{"formula": "Ta2Se/1L hafnium diselenide junction", "xc": "ML-r2SCAN+rVV10 with HSE06 band edges", "remark": "this method failed a lab check", "n-type Schottky barrier [eV]": 0.2}
{"formula": "amorphous (In2O3)0.37(SnO2)0.411(ZnO)0.137(SiO2)0.082", "xc": "ML-r2SCAN meta-GGA", "remark": "a learned potential made the glass", "ε_s": 15}
{"formula": "Ti8OV7", "sg": "Fm-3m", "xc": "ML-r2SCAN meta-GGA", "mean linear CTE at 300 K [ppm/°C]": 8}
{"formula": "cadmium selenide (0001)–Pt3In interface", "xc": "ML-r2SCAN meta-GGA", "specific interfacial energy [J/m²]": 0.7}
{"formula": "PbTi3La3Se10S", "sg": "P3c1", "xc": "ML-HSE06 hybrid DFT", "shear modulus G [GPa]": 25}
{"formula": "HfVGa8", "sg": "P4/nmm", "xc": "ML-r2SCAN meta-GGA", "enthalpy of formation [eV/atom]": -0.2}
{"formula": "Y4In2S9", "sg": "P-3c1", "xc": "ML-r2SCAN+rVV10", "mean linear CTE at 300 K [ppm/°C]": 7}
{"formula": "RbCd4Sb3", "sg": "R-3m", "xc": "ML-r2SCAN+rVV10", "shear modulus G [GPa]": 16}